Machine-learning estimates, not calculations

According to ML-r²SCAN+rVV10, Fm-3m ThGe(100) on Fm-3m PbS(110) (remark: this method failed a lab check: work of separation) has an ideal work of separation of 1 J m⁻².

At the ML-r²SCAN+rVV10 level, the NbSb₂ (20-1) [C2/m]/CaGe₂O₅ (10-1) [P-1] interface (remark: this method failed a lab check: work of separation) shows an ideal work of separation of 0.9 J m⁻².

According to ML-r²SCAN+rVV10, the LaPd₃ (100) [Pm-3m]/Ag (111) [Fm-3m] interface has an ideal work of separation of 2.5 J m⁻².

According to ML-r²SCAN+rVV10, the Pt (111) [Fm-3m]/CdSnAs₂ (110) [I-42d] interface (remark: this method failed a lab check: work of separation) has an ideal work of separation of 2.6 J m⁻².

According to ML-r²SCAN+rVV10, the TaC (100) [Fm-3m]/Li₂S (110) [Fm-3m] interface (remark: this method failed a lab check: work of separation) has an ideal work of separation of 0.7 J m⁻².

According to ML-r²SCAN+rVV10, La (111) on TaN (10−11) (ε-TaN structure) (remark: this method has passed no lab check, and failed one on pairs that react) has an ideal work of separation of 3 J m⁻².

According to ML-r²SCAN+rVV10, the Cu₃Al (100) [Pmmn]/Rb₂Te (111) [Fm-3m] interface (remark: this method failed a lab check: work of separation) has an ideal work of separation of 0.5 J m⁻².

At the ML-r²SCAN+rVV10 level, the NdTe (100) [Fm-3m]/NdSF (001) [P4/nmm] interface (remark: this method failed a lab check: work of separation) shows an ideal work of separation of 0.8 J m⁻².

At the ML-r²SCAN+rVV10 level, the FeP₂ (101) [Pnnm]/NdOCl (001) [P4/nmm] interface shows an ideal work of separation of 0.6 J m⁻².

According to ML-r²SCAN+rVV10, the Ca₃PN (100) [Pm-3m]/RbBr (100) [Fm-3m] interface has an ideal work of separation of 0.4 J m⁻².

According to ML-r²SCAN+rVV10, the Pt₃Te₄ (0001) [R-3m]/NdMg₂ (111) [Fd-3m] interface has an ideal work of separation of 1.9 J m⁻².

At the ML-r²SCAN+rVV10 level, P63/mmc Tc(10-10) on P-3m1 HfS2(0001) (remark: this method failed a lab check: work of separation) shows an ideal work of separation of 1.6 J m⁻².